Surrogate-model predictions

Crystal  Space group  Case  Functional  Remark  Result
wurtzite AlN  -  nitrogen-vacancy pair (N(i)–V(Al))  ML-estimated hybrid DFT (HSE06)  -  complex binding energy (Fermi level in the middle of the gap, energy cost of separating the pair) 3.12 eV
bixbyite In2O3  -  zinc-calcium pair (Zn(In)–Ca(In))  surrogate hybrid DFT (HSE06)  shallow levels aren't counted  (2−/−) double acceptor level above the valence band 1.5 eV
monoclinic ZrO2  P21/c  N on O's site next to Te on O's site  ML-predicted hybrid DFT (HSE06)  shallow levels aren't counted  (−/+) transition level above the valence band 2.67 eV
4H-CSi  -  scandium-beryllium pair (Sc(C)–Be(Si))  ML-hybrid DFT (HSE06)  -  complex binding energy (Be(Si)^{2-} + Sc(C)^{0} ⇌ (Be(Si)-Sc(C))^{2-}, energy cost of separating the pair) 1.54 eV
C  Fd-3m  beryllium-sulfur pair (Be(i)–S(C))  ML-hybrid DFT (HSE06)  -  complex binding energy (S(C)^{+} + Be(i)^{+} ⇌ (S(C)-Be(i))^{2+}, energy cost of separating the pair) 0.03 eV
zinc-blende AsGa  F-43m  fluorine-aluminum pair (F(As)–Al(Ga))  surrogate hybrid DFT (HSE06)  -  complex binding energy (Al(Ga)^{0} + F(As)^{0} ⇌ (Al(Ga)-F(As))^{0}, energy cost of separating the pair) 0.57 eV
wurtzite BeO  -  hydrogen-sodium pair (H(i)–Na(Be))  ML-estimated hybrid DFT (HSE06)  shallow levels aren't counted  donor ionization energy (0/+) 9.23 eV
α-quartz O2Si  -  sodium-vacancy pair (Na(i)–V(O))  ML-predicted hybrid DFT (HSE06)  -  complex binding energy (neutral defects, energy cost of separating the pair) 1.35 eV
HfO2  Pca2_1  fluorine-arsenic pair (F(i)–As(Hf))  ML-predicted hybrid DFT (HSE06)  -  complex binding energy (Fermi level at the conduction band minimum, energy cost of separating the pair) 0.2 eV
zinc-blende BN  F-43m  migration of the calcium interstitial, q = +2  ML-DFT (r2SCAN)  -  migration barrier 1.93 eV
zircon-type O4SiZr  -  iron-arsenic pair (Fe(Zr)–As(Si))  ML-estimated hybrid DFT (HSE06)  -  complex binding energy (As(Si)^{+} + Fe(Zr)^{2-} ⇌ (As(Si)-Fe(Zr))^{-}, energy cost of separating the pair) 0.98 eV
rhombohedral AlLaO3  R-3c  silicon-antimony pair (Si(Al)–Sb(La))  surrogate hybrid DFT (HSE06)  shallow levels aren't counted  (+/3+) transition level above the valence band 3.01 eV
wurtzite GaN  -  tin-phosphorus pair (Sn(Ga)–P(N))  ML-estimated hybrid DFT (HSE06)  -  complex binding energy (Fermi level at the conduction band minimum, energy cost of separating the pair) -0.06 eV
zinc-blende GeSi  F-43m  oxygen-carbon pair (O(Si)–C(Si)), chemically ordered alloy  ML-hybrid DFT (HSE06)  shallow levels aren't counted  acceptor ionization energy (−/0) 0.97 eV
Si  Fd-3m  Sr migration by the vacancy mechanism, diamond-cubic, on Si's site, paired with a vacancy of Si, charge +2  ML-DFT (r2SCAN)  -  migration barrier 2.46 eV
β-Ga2O3  C2/m  nitrogen-beryllium pair (N(i)–Be(Ga))  ML-predicted hybrid DFT (HSE06)  -  complex binding energy (Be(Ga)^{-} + N(i)^{+} ⇌ (Be(Ga)-N(i))^{0}, energy cost of separating the pair) 1.22 eV
α-quartz GeO2  P3_121  migration of the tungsten interstitial, q = +3  surrogate DFT (r2SCAN)  -  migration barrier 1.31 eV
hexagonal La2O3  -  silicon-gallium pair (Si(O)–Ga(La))  estimated hybrid DFT (HSE06)  shallow levels aren't counted  (4−/2−) transition level below the conduction band 0.47 eV
β-N4Si3  -  lutetium-silver pair (Lu(Si)–Ag(Si))  ML-estimated hybrid DFT (HSE06)  -  complex binding energy (Fermi level at the valence band maximum, energy cost of separating the pair) 0.64 eV
zinc-blende SZn  F-43m  migration of the gallium interstitial, q = +3  ML-estimated DFT (r2SCAN)  -  migration barrier 1.36 eV
α-Al2O3  R-3c  Li on Al's site next to Ti on Al's site  ML-hybrid DFT (HSE06)  shallow levels aren't counted  (0/+) donor level above the valence band 0.82 eV
anatase (O2Ti)  -  copper-calcium pair (Cu(Ti)–Ca(Ti))  ML-predicted hybrid DFT (HSE06)  shallow levels aren't counted  (0/+) donor level above the valence band 0.75 eV
α-CaF2  -  potassium-silicon pair (K(i)–Si(Ca))  ML-hybrid DFT (HSE06)  -  complex binding energy (Si(Ca)^{2-} + K(i)^{-} ⇌ (Si(Ca)-K(i))^{3-}, energy cost of separating the pair) 2.12 eV
zinc-blende CdTe  -  iron-bromine pair (Fe(i)–Br(Te))  surrogate hybrid DFT (HSE06)  -  complex binding energy (Fermi level in the middle of the gap, energy cost of separating the pair) -0.01 eV